{"formula": "AgLu2F7 (silver lutetium fluoride)", "sg": "R-3m, #166", "xc": "ML-DD-r2SCANH with spin-orbit coupling", "bandgap difference (lowest direct − fundamental, DD-r2SCANH) [eV]": 0.01}
{"formula": "Ga2InAl2Ca3As7", "sg": "Cc, #9", "xc": "ML-DD-r2SCANH with spin-orbit coupling", "bandgap difference (lowest direct − fundamental, DD-r2SCANH) [eV]": 0.02}
{"formula": "BiZn3CaLi3TeO10", "sg": "R3, #146", "xc": "ML-DD-r2SCANH with spin-orbit coupling", "bandgap difference (lowest direct − fundamental, DD-r2SCANH) [eV]": 0.25}
{"formula": "potassium hexahydroxostannate", "sg": "Cc, #9", "xc": "ML-DD-r2SCANH with spin-orbit coupling", "bandgap difference (lowest direct − fundamental, DD-r2SCANH) [eV]": 0.02}
{"formula": "Si3Sb2P", "sg": "C2/m, #12", "xc": "ML-DD-r2SCANH with spin-orbit coupling", "bandgap difference (lowest direct − fundamental, DD-r2SCANH) [eV]": 0.17}
{"formula": "BaBi4Ti4O15", "sg": "Cm", "xc": "ML-DD-r2SCANH with spin-orbit coupling", "bandgap difference (lowest direct − fundamental, DD-r2SCANH) [eV]": 0.25}
{"formula": "K3CNO3F6", "sg": "P6_3/mmc, #194", "xc": "ML-DD-r2SCANH", "bandgap difference (lowest direct − fundamental, DD-r2SCANH) [eV]": 0.01}
{"formula": "Ca5TlTeAsO12", "sg": "P1", "xc": "ML-DD-r2SCANH with spin-orbit coupling", "bandgap difference (lowest direct − fundamental, DD-r2SCANH) [eV]": 0.26}
{"formula": "KNd2AuS4", "sg": "Cmcm", "xc": "ML-DD-r2SCANH", "remark": "4f levels left out", "bandgap difference (lowest direct − fundamental, DD-r2SCANH) [eV]": 0.06}
{"formula": "cadmium thiogallate", "sg": "R3m, #160", "xc": "ML-DD-r2SCANH with spin-orbit coupling", "bandgap difference (lowest direct − fundamental, DD-r2SCANH) [eV]": 0.01}
{"formula": "GaLiTeS", "sg": "Cc, #9", "xc": "ML-DD-r2SCANH with spin-orbit coupling", "bandgap difference (lowest direct − fundamental, DD-r2SCANH) [eV]": 0.07}
{"formula": "SrTiGeO5", "sg": "C2/c", "xc": "ML-DD-r2SCANH with spin-orbit coupling", "bandgap difference (lowest direct − fundamental, DD-r2SCANH) [eV]": 0.04}